Crystal & Space group & Functional & Poisson's ratio \\
\hline
Mn3V20B6 & Cm, #8 & ML-r²SCAN & 0.26 \\